Estimated by a model fitted to DFT

surrogate HSE06 predicts that P on La's site next to interstitial Co in hexagonal La2O3 has a binding energy of the pair in charge state 0 of 1.17 eV. ML-HSE06 predicts that Ti on Hf's site next to interstitial H in monoclinic HfO2 has a binding energy of the neutral pair of 2.28 eV. ML-HSE06 gives the 1NN complex of an interstitial Cu atom with F occupying one C site in 4H-SiC (P63mc) a binding energy (positive if they attract) (between neutral defects) of 2.46 eV. ML-HSE06 predicts that Zn substituting for Zr next to N substituting for O in monoclinic ZrO2 has an association energy for N_O(+2) + Zn_Zr(-2) → N_O–Zn_Zr(0) of 1.81 eV. ML-HSE06 predicts that a Nb atom occupying a Ga site paired with Re on the Ga site in alpha-GaN has a binding energy (positive if they attract) (between neutral defects) of 0.87 eV. surrogate HSE06 gives a complex of Cu at a Sn site and N substituting for O in rutile SnO2 a binding energy (positive if they attract) (Cu_Sn(-3) + N_O(0) → Cu_Sn–N_O(-3)) of 0.25 eV. estimated HSE06 gives interstitial C next to interstitial Cu in ZB GaAs a binding energy (positive if they attract) (between neutral defects) of 1.29 eV. ML-predicted HSE06 gives a nearest-neighbor pair of Sn at a Ga site and As at an In site in crystalline InGaZnO4, with Ga and Zn ordered in rows a binding energy when E_F lies at mid-gap of -0.53 eV. ML-estimated HSE06 gives a nearest-neighbor pair of a zinc atom occupying a silicon site and fluorine replacing an oxygen atom in α-quartz SiO2 a binding energy, neutral complex from neutral partners of 6.48 eV. ML-HSE06 predicts that the Ba_W substitutional defect directly beside the Se-on-S substitution in 2H-WS2 (P63/mmc) has a binding energy when E_F lies at the conduction band's bottom of -0.1 eV. ML-predicted HSE06 predicts that N on the O sublattice as a nearest neighbour of the Mn_Ga substitutional defect in beta-Ga2O3 has an equilibrium binding energy at the host's own trapped hole's level of -1.33 eV. estimated HSE06 gives the Fe-on-Al substitution immediately neighbouring one Zr atom in place of a host Al atom in wurtzite AlN an energy gain upon Fe_Al(-1) + Zr_Al(0) → Fe_Al–Zr_Al(-1) of 0.64 eV.